# Predictions of a model fitted to DFT for possibly hypothetical materials (not simulated directly)

Formula, Symmetry, Case, Functional, Mean of the two principal surface stresses (tension positive) [N/m]
(301) Al2RhMn surface, No. 139, -, ML-r²SCAN, 2.09
TmLa2O4Cl, P4/mmm, (001) surface, ML-r²SCAN, 0.44
(100) LaTi3Si5Ge2Pt6 surface, No. 14, -, ML-r²SCAN, 0.94
(010) ZrCdAgF7 surface, No. 63, -, ML-r²SCAN, 0.39
(010) CrH16C8O2Cl2 surface, No. 2, -, ML-r2SCAN+rVV10, 0.06
(010) NbInGe2W2O12 surface, No. 52, -, ML-r²SCAN, 0.20
PdPt4B, I-42d, (001) surface, ML-r²SCAN, 2.35
(01-12) Co2Sr3O8 surface, No. 166, -, ML-r²SCAN, 0.89
(101) PtIrYSi2 surface, No. 129, -, ML-r²SCAN, 1.56
(01-15) NbNaTe2 surface, No. 166, -, ML-r²SCAN, 0.58
(101) NiCoSi4 surface, No. 123, -, ML-r²SCAN, 0.66
(0001) As surface, No. 166, -, ML-r2SCAN+rVV10, 0.46
MgIn2Te4, I-4, (100) surface, ML-r2SCAN+rVV10, 0.16
(001) Mg2BaSi2O7 surface, No. 63, -, ML-r²SCAN, 0.38
(001) Zn2P3O10 surface, No. 12, -, ML-r²SCAN, 0.17
(103) CrMnHfGdGe surface, No. 139, -, ML-r²SCAN, 0.81
B, P4132, (211) surface, ML-r²SCAN, -0.67
(110) WPbY3 surface, No. 221, -, ML-r²SCAN, 1.26
Cu2WO4, I-42d, (103) surface, ML-r2SCAN+U, 0.02
(100) H2C3Br2OF3 surface, No. 2, -, ML-r2SCAN+rVV10, 0.05
LaYbS3, Cmcm, (110) surface, ML-r2SCAN+rVV10, 0.54
(1-10) Ru2LaGe2 surface, No. 1, -, ML-r²SCAN, 1.09
(123) Ni2PtO4 surface, No. 88, -, ML-r²SCAN, 1.91
(111) AlV3Cu5P6Pd4 surface, No. 65, -, ML-r²SCAN, 1.54
(01-1) C18H22N4O6 surface, No. 2, -, ML-r2SCAN+rVV10, 0.11
(11-1) In3PdSr3 surface, No. 12, -, ML-r²SCAN, 0.40
(100) Al2SeS6 surface, No. 115, -, ML-r2SCAN+rVV10, 0.22
(11-22) CoSrAsO6 surface, No. 149, -, ML-r2SCAN+U, 0.73
(010) NbYSr2O6 surface, No. 14, -, ML-r²SCAN, 0.85
(010) SnGeO4 surface, No. 65, -, ML-r²SCAN, 1.33
(110) MoIn2O6 surface, No. 136, -, ML-r²SCAN, 0.86
PbHf3O7, P21/m, (101) surface, ML-r²SCAN, 2.37